Properties predicted by machine learning for known or invented materials (not calculations)

Calculations on La2HfO5 (311) in C2/c with ML-DFT (r2SCAN) yield an ionization energy of 5.74 eV.
Calculations on cubic antiperovskite Ca3PN(100) with a cubic AuZn(110) overlayer with ML-r2SCAN+rVV10 with HSE06 band edges (remark: this method failed a lab check) yield an electron barrier of 1.35 eV.